Approximate values from a learned model for possibly hypothetical materials:

ML-HSE06+SOC predicts that the InP/Al₀.₅₆₂₅Ga₀.₄₃₇₅As₀.₃₇₅Sb₀.₆₂₅ heterojunction grown on GaAs(001) (remark: this method failed a lab check) has a conduction-band edge of Al₀.₅₆₂₅Ga₀.₄₃₇₅As₀.₃₇₅Sb₀.₆₂₅ above that of InP of 0.37 eV.
an ML model of the study of a defect (r2SCAN, against HSE06's band edges) predicts that germanium on the bismuth site (GeBi) in rhombohedral LaBiO₃ (R3c, No. 161) (remark: further charges may be stable) has a defect formation enthalpy at mid-gap E_F under the growth conditions most favourable to the defect of 1.68 eV.
ML-DFT-r2SCAN predicts that the ReB₂/AlGaAs₂ (001) interface has a specific interface energy γ_i of 2.85 J/m^2.
ML-DFT-r2SCAN predicts that orthorhombic Ca₂YAl₂Cu₂Ge₄(1 1 1) (Cmm2, No. 35) has a WF of 3.84 eV.
ML-DFT-r2SCAN gives monoclinic NaP₄N₇ (C2/c, No. 15) a formation energy from the elements of -0.62 eV per atom.
ML-DFT-HSE06 gives calcium on the zirconium site (CaZr) in cubic Ca₆ZrTi₂SnO₁₄ (Fm3̄m, No. 225) (remark: further charges may be stable) a (0/-1) level relative to the valence band maximum of 0.60 eV.
ML-HSE06+D3 predicts that monoclinic Mg₄SnTeSe₅ (Cm, No. 8) has a high-frequency dielectric constant ε_∞ of 5.13.
ML-DFT-r2SCAN predicts that the interface between crystalline Ta₃YN₄ and amorphous HfO₂ (remark: a learned potential made the glass) has an ideal work of separation with unrelaxed surfaces of 1.83 J/m^2.
ML-DFT-PBEsol gives orthorhombic TaPt₂(0 1 5) (Immm, No. 71) a WF of 5.04 eV.
ML-DFT-r2SCAN gives La3Co2Al3 (Cmcm) a formation energy from the elements of -0.27 eV per atom.
ML-DFT-r2SCAN predicts that rhombohedral AgNiSe₂ (R3, No. 146) has a plasma frequency of 2.15 eV.
ML-r2SCAN+rVV10 gives cubic Cs₂InGaF₆ (Fm3̄m, No. 225) a bulk elastic modulus of 45.4 GPa.
ML-DFT-HSE06 predicts that trigonal Cd₂Al₂Te₂Se₃ (P3̄m1, No. 164) has a predicted energy band gap of 1.77 eV.
ML-DFT-r2SCAN predicts that the (0001) surface of Sr10(PO4)6S (P-3) (from the bulk band edges) has an ionization potential (IP) of 4.21 eV.
ML-DFT-r2SCAN gives rhombohedral Co₃Sn₂(0001) (R3̄m, No. 166) a surface energy γ of 0.83 J/m^2.
ML-DFT-r2SCAN gives orthorhombic Hf₆Fe₅Cu(1 3 0) (Immm, No. 71) a WF of 3.95 eV.